- Nb4DyLiO12 [C2/c], at 300 kelvin: ML-r2SCAN ω at 90% κph accumulation 249 cm-1
- Fr3Cu2O4 [Cmcm], at 300 K: ML-r2SCAN ω at 90% κph accumulation 265 cm-1
- ZnGd2O4 [C2/m], at 300 kelvin: ML-r2SCAN ω at 90% κph accumulation 202 cm-1
- Na3AsSe3 [P213], at 300 K: ML-r2SCAN ω at 90% κph accumulation 72 cm-1
- KVS2O8 [R-3], at 300 kelvin: ML-r2SCAN+U ω at 90% κph accumulation 318 cm-1
- SnTeO4 [P2_1/c], at 300 kelvin: ML-r2SCAN ω at 90% κph accumulation 186 cm-1
- Pt2BiLiO4 [P4/nmm], at 300 kelvin: ML-r2SCAN ω at 90% κph accumulation 176 cm-1
- Te3NiO8 [P6_3mc], at 300 kelvin: ML-r2SCAN ω at 90% κph accumulation 127 cm-1
- double perovskite barium indium niobate, at 300 kelvin: ML-r2SCAN+rVV10 ω at 90% κph accumulation 268 cm-1
- Mo3Ni3CoCrO16 [Cm], at 300 kelvin: ML-r2SCAN+U ω at 90% κph accumulation 165 cm-1
- MnNiTeO6 [P4_2nm], at 300 kelvin: ML-r2SCAN+U ω at 90% κph accumulation 199 cm-1
- Sm3MnInS7 [P63], at 300 K: ML-r2SCAN ω at 90% κph accumulation 81 cm-1
- AgPr2(CN2)2F3 [C2/c], at 300 K: ML-r2SCAN ω at 90% κph accumulation 170 cm-1
- CoGeBS4 [P2_1], at 300 kelvin: ML-r2SCAN+rVV10 ω at 90% κph accumulation 127 cm-1
- AlRbS2 [P6_3/mmc], at 300 kelvin: ML-r2SCAN ω at 90% κph accumulation 262 cm-1
- TlScMnO6 [P-31c], at 300 K: ML-r2SCAN+U ω at 90% κph accumulation 191 cm-1
- LiMgPO4 [Cmcm], at 300 K: ML-r2SCAN ω at 90% κph accumulation 259 cm-1
- TiFe3La3BaO12 [R3], at 300 kelvin: ML-r2SCAN+U ω at 90% κph accumulation 286 cm-1
- Al2SiTe [Pna2_1], at 300 kelvin: ML-r2SCAN+rVV10 ω at 90% κph accumulation 114 cm-1
- CuCo4GaS8 [F-43m], at 300 K: ML-r2SCAN ω at 90% κph accumulation 157 cm-1
- NbNdNaKO5 [P4/nmm], at 300 kelvin: ML-r2SCAN ω at 90% κph accumulation 305 cm-1
- Al2Se2Te [Immm], at 300 kelvin: ML-r2SCAN+rVV10 ω at 90% κph accumulation 147 cm-1
- Bi4AlGaCs4 [Pnma], at 300 kelvin: ML-r2SCAN ω at 90% κph accumulation 44 cm-1
- BiBe2O6P [Pnma], at 300 kelvin: ML-r2SCAN ω at 90% κph accumulation 411 cm-1